Rough figures, taken from calculations and perturbed at random

| compound | space group | case | functional | remark | result |
|---|---|---|---|---|---|
| quartz (SiO2) | P3_221, No. 154 | aluminum–fluorine complex (Al_Si–F_i) | approximate HSE06 | Al_Si–F_i can rearrange into a lower defect; F_i can rearrange into a lower defect | binding energy (positive if they attract) (Al_Si(-1) + F_i(-1) → Al_Si–F_i(-2)) -0.92 eV |
| cubic Sc2O3 | Ia-3 | Si on Sc's site next to Zr on Sc's site | approximate HSE06 | - | binding energy (positive if they attract) (Fermi level at mid-gap) -0.14 eV |
| β-Si3N4 | - | hydrogen–hydrogen complex (H_i–H_i) | approximate HSE06 | - | binding energy (positive if they attract) (between neutral defects) 4.2 eV |
| monoclinic HfO2 | P21/c | N on O's site next to Nb on Hf's site | approximate HSE06 | - | binding energy (positive if they attract) (N_O(+2) + Nb_Hf(+1) → N_O–Nb_Hf(+3)) -0.15 eV |
| wurtzite ZnO | P63mc | interstitial H next to interstitial H | approximate HSE06 | - | binding energy (positive if they attract) (between neutral defects) -0.53 eV |
| hexagonal GeO2 | - | vacancy–hydrogen complex (V_O–H_i) | approximate HSE06 | v_O–H_i(+3) may not be converged | binding energy (positive if they attract) (Fermi level at the host's own trapped hole's level) -0.73 eV |
| monoclinic indium gallium zinc oxide (InGaZnO4) | P2/m, No. 10 | tin–tin complex (SnGa–SnIn), an ordered alloy | approximate HSE06 | - | binding energy (positive if they attract) (between neutral defects) 0.06 eV |
| zinc blende GaAs | - | arsenic–tellurium complex (AsGa–TeAs) | approximate HSE06 | - | binding energy (positive if they attract) (Fermi level at mid-gap) 0.22 eV |
| MgO | Fm-3m | Na on Mg's site next to a vacancy of Mg | approximate HSE06 | - | binding energy (positive if they attract) (Na_Mg(-1) + v_Mg(+1) → Na_Mg–v_Mg(0)) 0.64 eV |
| rhombohedral LaAlO3 | - | strontium–hydrogen complex (Sr_La–H_i) | approximate HSE06 | - | binding energy (positive if they attract) (Sr_La(-1) + H_i(-1) → Sr_La–H_i(-2)) 0.08 eV |
| HfZrO4 | Pc | La on Zr's site next to interstitial H, an ordered alloy | approximate HSE06 | - | binding energy (positive if they attract) (La_Zr(-1) + H_i(+1) → La_Zr–H_i(0)) 0.16 eV |
| diamond cubic Si | Fd-3m, No. 227 | sulfur–nitrogen complex (S_Si–N_i) | approximate HSE06 | - | binding energy (positive if they attract) (Fermi level at the conduction band's bottom) 1.71 eV |
| theta-Al2O3 | C2/m | vacancy of Al next to a vacancy of O | approximate HSE06 | - | binding energy (positive if they attract) (v_Al(0) + v_O(+2) → v_Al–v_O(+2)) 2.22 eV |
| CuAu-I ordered In0.5Ga0.5As | - | sulfur–zinc complex (SAs–ZnGa), an ordered alloy | approximate HSE06 | - | binding energy (positive if they attract) (between neutral defects) 1.82 eV |
| baddeleyite (ZrO2) | - | nitrogen–tantalum complex (NO–TaZr) | approximate HSE06 | - | binding energy (positive if they attract) (N_O(+2) + Ta_Zr(+1) → N_O–Ta_Zr(+3)) -0.01 eV |
| wurtzite GaN | P6_3mc, No. 186 | boron–gallium complex (B_Ga–Ga_i) | approximate HSE06 | the host may rearrange around B_Ga–Ga_i(-1) | binding energy (positive if they attract) (B_Ga(0) + Ga_i(+1) + 2 e⁻ → B_Ga–Ga_i(-1)) 3.42 eV |